At the ML-r2SCAN meta-GGA level, orthorhombic RbHg(OCN)₃ (space group #62) (at 300 K) shows a thermal diffusivity of the lattice of 0.362 mm²/s.

At the ML-r2SCAN shifted to the HSE06 gap level, monoclinic Cd₂Sb₂O₅ (space group #14) shows a birefringence (λ = 589 nm) of 0.112.

According to ML-r2SCAN meta-GGA, rhombohedral La₃Nd₃PdO₁₂ (space group #148) has a highest phonon frequency ω_max of 633 1/cm.

According to ML-r2SCAN meta-GGA, tetragonal Ca₂Ni₆P₅ (space group #139) has a R at λ = 633 nm of 43.9 %.

According to ML-r2SCAN meta-GGA, rhombohedral NaCa(CN)₃ (space group #148) has an estimated minimum direct band gap of 5.51 eV.

According to ML-r2SCAN meta-GGA, tetragonal TaAlO₄ (space group #141) has an estimated minimum direct band gap with spin-orbit coupling of 4.26 eV.

At the ML-r2SCAN meta-GGA level, tetragonal Zr₅NiCo₄ (space group #123) shows a ratio of bulk modulus to shear modulus of 2.30.

At the ML-r2SCAN with HSE06 band edges level, an Oᵢ center in monoclinic UTeO₆ (space group #14) (in the growth that favours it most) (remark: further charges may be stable) shows a defect formation energy at the valence band maximum (q = +2) of 0.62 eV.